Machine-learning estimates, not calculations

LaLuO3(100) (Pnma) with a ZnAl2O4(110) (Fd-3m) overlayer / estimated r2SCAN+rVV10 / work of separation W_sep 2.8 J/m²
Pt2Si(101) (I4/mmm) with a Co2MnSi(110) (Fm-3m) overlayer / estimated r2SCAN+rVV10 / work of separation W_sep 3.16 J/m²
YTaO4(010)–Pb(111) interface / estimated r2SCAN+rVV10 (remark: this method failed a lab check: a work of adhesion's change between two substrates) / work of separation W_sep 0.44 J/m²
MoP(10-11) (P-6m2) with a LaCd(100) (Pm-3m) overlayer / estimated r2SCAN+rVV10 / work of separation W_sep 2.93 J/m²
MnAl(001) (P4/mmm) with a NiAl(110) (Pm-3m) overlayer / estimated r2SCAN+rVV10 / work of separation W_sep 3.44 J/m²
TaB(010) (Cmcm) with a ZrRu(100) (Pm-3m) overlayer / estimated r2SCAN+rVV10 / work of separation W_sep 7.39 J/m²
LiYF4(112)–Pd(001) interface / estimated r2SCAN+rVV10 (remark: this method failed a lab check: a work of adhesion's change between two substrates) / work of separation W_sep 0.54 J/m²
Pm-3m CuAu3(111) on Pm-3m Pd3Sn(111) / estimated r2SCAN+rVV10 / work of separation W_sep 2.72 J/m²
Re(10-10) (P63/mmc) with a Nb3B4(101) (Immm) overlayer / estimated r2SCAN+rVV10 / work of separation W_sep 5.13 J/m²
SnF4(001) (I4/mmm) with a NdS2(100) (P21/c) overlayer / estimated r2SCAN+rVV10 / work of separation W_sep 0.77 J/m²
CaTiO3(010) (Pnma) with a PtIn2(111) (Fm-3m) overlayer / estimated r2SCAN+rVV10 (remark: this method failed a lab check: work of separation) / work of separation W_sep 0.95 J/m²
Si(100) (Fd-3m) with an AlGaAs2(112) (P-4m2) [zincblende (110)] overlayer / estimated r2SCAN+rVV10 / work of separation W_sep 1.65 J/m²
PtSe2(0001) (P-3m1) with a Bi2Ru2O7(111) (Fd-3m) overlayer / estimated r2SCAN+rVV10 / work of separation W_sep 0.9 J/m²
CoAl(110) (Pm-3m) with a CrB(111) (Cmcm) overlayer / estimated r2SCAN+rVV10 / work of separation W_sep 4 J/m²
BaAg2(011) (Imma) with a NbAu2(10-10) (P6/mmm) overlayer / estimated r2SCAN+rVV10 / work of separation W_sep 2.17 J/m²
Lu2Ti2O7(110) (Fd-3m) with a ZrTe3(001) (P21/m) overlayer / estimated r2SCAN+rVV10 (remark: this method failed a lab check: work of separation) / work of separation W_sep 0.3 J/m²